Estimates from a network trained on simulations for known or invented materials:

KTaO3/Sr0.5Pb0.5Zr0.25Ti0.75O3 heterojunction, pseudomorphic on LaScO3(001)
functional: an ML model of a dielectric-dependent hybrid + SOC
remark: this method failed a lab check
band offset CBM(Sr0.5Pb0.5Zr0.25Ti0.75O3) − CBM(KTaO3): -0.10 eV

BaZrO3/Ba0.5Pb0.5HfO3 heterojunction, pseudomorphic on LaInO3(001)
functional: an ML model of a dielectric-dependent hybrid + SOC
remark: this method failed a lab check
band offset CBM(Ba0.5Pb0.5HfO3) − CBM(BaZrO3): -0.16 eV

BaZr0.75Ti0.25O3/PbHf0.5Sn0.5O3 heterojunction, pseudomorphic on BaSnO3(001)
functional: an ML model of a dielectric-dependent hybrid + SOC
remark: this method failed a lab check
band offset CBM(PbHf0.5Sn0.5O3) − CBM(BaZr0.75Ti0.25O3): 0.02 eV

AgNbO3/PbHfO3 heterojunction, pseudomorphic on KTaO3(001)
functional: an ML model of a dielectric-dependent hybrid + SOC
remark: this method failed a lab check
band offset CBM(PbHfO3) − CBM(AgNbO3): 0.78 eV

Ba0.5Sr0.5Hf0.5Sn0.5O3/BaTiO3 on BaZrO3(001)
functional: an ML model of a dielectric-dependent hybrid + SOC
remark: this method failed a lab check
band offset CBM(BaTiO3) − CBM(Ba0.5Sr0.5Hf0.5Sn0.5O3): -2.67 eV

β-Al0.25In0.5Ga1.25O3/β-(Al0.375Ga0.625)2O3 heterojunction, pseudomorphic on β-Al1.5In0.5O3(−201)
functional: an ML model of a dielectric-dependent hybrid + SOC
remark: this method failed a lab check
band offset CBM(β-Al0.75Ga1.25O3) − CBM(β-Al0.25In0.5Ga1.25O3): 0.57 eV

BaHf0.5Sn0.5O3/BaZr0.5Sn0.5O3 on PrScO3(001)
functional: an ML model of a dielectric-dependent hybrid + SOC
remark: this method failed a lab check
band offset CBM(BaZr0.5Sn0.5O3) − CBM(BaHf0.5Sn0.5O3): 0.03 eV

β-Al1.25Ga0.75O3/β-Al0.5In0.25Ga1.25O3 on β-Ga2O3(010)
functional: an ML model of a dielectric-dependent hybrid + SOC
remark: this method failed a lab check
band offset CBM(β-Al0.5In0.25Ga1.25O3) − CBM(β-Al1.25Ga0.75O3): -1.06 eV

β-Al0.75In0.5Ga0.75O3/β-(Al0.75Ga0.25)2O3 heterojunction, pseudomorphic on β-AlGaO3(−201)
functional: an ML model of a dielectric-dependent hybrid + SOC
remark: this method failed a lab check
band offset CBM(β-Al1.5Ga0.5O3) − CBM(β-Al0.75In0.5Ga0.75O3): 1.20 eV

β-(Al0.625Ga0.375)2O3/β-(Al0.375Ga0.625)2O3 heterojunction, pseudomorphic on β-Al0.25Ga1.75O3(010)
functional: an ML model of a dielectric-dependent hybrid + SOC
remark: this method failed a lab check
band offset CBM(β-Al0.75Ga1.25O3) − CBM(β-Al1.25Ga0.75O3): -0.53 eV

β-(Al0.75In0.25)2O3/β-AlIn0.25Ga0.75O3 heterojunction, pseudomorphic on β-Al0.75Ga1.25O3(010)
functional: an ML model of a dielectric-dependent hybrid + SOC
remark: this method failed a lab check
band offset CBM(β-AlIn0.25Ga0.75O3) − CBM(β-Al1.5In0.5O3): -0.16 eV

β-(Al0.375Ga0.625)2O3/β-AlIn0.5Ga0.5O3 heterojunction, pseudomorphic on β-Al0.25In0.25Ga1.5O3(010)
functional: an ML model of a dielectric-dependent hybrid + SOC
remark: this method failed a lab check
band offset CBM(β-AlIn0.5Ga0.5O3) − CBM(β-Al0.75Ga1.25O3): -0.66 eV

β-Al0.5In0.25Ga1.25O3/β-(Al0.75Ga0.25)2O3 heterojunction, pseudomorphic on β-Al1.25In0.25Ga0.5O3(010)
functional: an ML model of a dielectric-dependent hybrid + SOC
remark: this method failed a lab check
band offset CBM(β-Al1.5Ga0.5O3) − CBM(β-Al0.5In0.25Ga1.25O3): 1.32 eV

β-Al0.75In0.5Ga0.75O3/β-(Al0.125Ga0.875)2O3 heterojunction, pseudomorphic on β-Al0.5Ga1.5O3(001)
functional: an ML model of a dielectric-dependent hybrid + SOC
remark: this method failed a lab check
band offset CBM(β-Al0.25Ga1.75O3) − CBM(β-Al0.75In0.5Ga0.75O3): 0.20 eV

AgNbO3/Ba0.5Pb0.5ZrO3 on SrSnO3(001)
functional: an ML model of a dielectric-dependent hybrid + SOC
remark: this method failed a lab check
band offset CBM(Ba0.5Pb0.5ZrO3) − CBM(AgNbO3): 1.72 eV

Sr0.5Ca0.5SnO3/PbTiO3 heterojunction, pseudomorphic on SrTiO3(001)
functional: an ML model of a dielectric-dependent hybrid + SOC
remark: this method failed a lab check
band offset CBM(PbTiO3) − CBM(Sr0.5Ca0.5SnO3): -0.71 eV